Surrogate-model predictions for possibly hypothetical materials (not simulated directly):

With ML-r²SCAN, we obtain for ZnFeSi2O6 (No. 15) (absolute temperature 300 K) a median mean free path of heat-carrying phonons of 23.5 nm.
Calculations on CdZnSi2As4 (No. 82) (absolute temperature 300 K) with ML-r²SCAN yield a median mean free path of heat-carrying phonons of 242 nm.
Calculations on TiZrLi4N4 (No. 164) (absolute temperature 300 K) with ML-r²SCAN yield a median mean free path of heat-carrying phonons of 16.7 nm.
With ML-r²SCAN, we obtain for KEuSe2O8 (No. 2) (absolute temperature 300 K) a median mean free path of heat-carrying phonons of 8.7 nm.
Calculations on SnCdCu2S4 (No. 121) (absolute temperature 300 K) with ML-r²SCAN yield a median mean free path of heat-carrying phonons of 147 nm.
Calculations on Ca2SiSe4 (No. 40) (absolute temperature 300 K) with ML-r2SCAN+rVV10 yield a median mean free path of heat-carrying phonons of 7.3 nm.
Calculations on AlGeO3 (No. 162) (absolute temperature 300 K) with ML-r2SCAN+rVV10 yield a median mean free path of heat-carrying phonons of 207 nm.
With ML-r²SCAN, we obtain for YMg2NbN4 (Pmn21) (at 300 K) a median mean free path of heat-carrying phonons of 129 nm.
Calculations on Fe2Na2TeSe3 (No. 5) (absolute temperature 300 K) with ML-r2SCAN+rVV10 yield a median mean free path of heat-carrying phonons of 10.1 nm.
With ML-r2SCAN+rVV10, we obtain for CdCa7Cl16 (No. 42) (absolute temperature 300 K) a median mean free path of heat-carrying phonons of 10.2 nm.
Calculations on BaPdS2N6 (No. 15) (absolute temperature 300 K) with ML-r²SCAN yield a median mean free path of heat-carrying phonons of 14.1 nm.
With ML-r2SCAN+rVV10, we obtain for GaMgAgTe3 (No. 8) (absolute temperature 300 K) a median mean free path of heat-carrying phonons of 53 nm.
Calculations on TaRb2Te3 (No. 8) (absolute temperature 300 K) with ML-r²SCAN yield a median mean free path of heat-carrying phonons of 8.6 nm.
Calculations on Ba2MnO4 (I4/mmm) (at 300 K) with ML-r2SCAN+U yield a median mean free path of heat-carrying phonons of 35.9 nm.
With ML-r²SCAN, we obtain for Cu4Si2SeS5 (Cm) (at 300 K) a median mean free path of heat-carrying phonons of 147 nm.
Calculations on Bi5AuCa8 (No. 82) (absolute temperature 300 K) with ML-r2SCAN+rVV10 yield a median mean free path of heat-carrying phonons of 26.8 nm.
With ML-r²SCAN, we obtain for BaMn2P2 (I4/mmm) (at 300 K) a median mean free path of heat-carrying phonons of 24.5 nm.
Calculations on InCu3Si2HgS8 (No. 121) (absolute temperature 300 K) with ML-r2SCAN+rVV10 yield a median mean free path of heat-carrying phonons of 41 nm.
With ML-r²SCAN, we obtain for RhGaSr3O6 (No. 167) (absolute temperature 300 K) a median mean free path of heat-carrying phonons of 15.7 nm.
With ML-r²SCAN, we obtain for Sn3Si (P42/n) (at 300 K) a median mean free path of heat-carrying phonons of 357 nm.
Calculations on Sn2Hf6Sr3Ba9O28 (No. 139) (absolute temperature 300 K) with ML-r²SCAN yield a median mean free path of heat-carrying phonons of 13.3 nm.
With ML-r2SCAN+rVV10, we obtain for Sr2SnBiP (P21/m) (at 300 K) a median mean free path of heat-carrying phonons of 15.7 nm.
With ML-r²SCAN, we obtain for AlFeLa3Te7 (No. 173) (absolute temperature 300 K) a median mean free path of heat-carrying phonons of 14.9 nm.
With ML-r²SCAN, we obtain for Sn2Ra3O7 (No. 139) (absolute temperature 300 K) a median mean free path of heat-carrying phonons of 44 nm.